Estimates, from a fitted model

For each compound: ML-estimated bandgap [eV]; ML-estimated thermal conductivity [W/(m K)]; ML-estimated shear modulus [GPa]
Na2Ga2SiS6 3.64 1.4 14
Ba3Y2(PS4)4 3.39 1.0 17
Nb6Tl2MgBr18 (R-3, no. 148) 0.94 1.0 13
KNdV4O12 2.63 2.4 25
In4Ge3O12 3.91 5.7 57
MnNiBi2O6 1.39 1.9 58
Ga1.9Cu0.1S2.7 2.59 2.7 25
F-43m Ga0.95In0.05As 1.33 17 44
Ni0.5Mg1.5GeO4 4.50 4.8 80
GeSe0.4Te0.6 0.60 0.9 17
Sn0.6Ge0.4S (Pnma, no. 62) 1.30 1.0 21
LaAlOSe2 2.61 1.8 35
Sr2Pt0.95Ir0.05ScO6 1.23 3.7 65
GePdSe3 1.59 4.5 13
Mg1.2Ba0.8GeO4 5.28 2.7 45
BaPCuSe3 2.04 0.9 18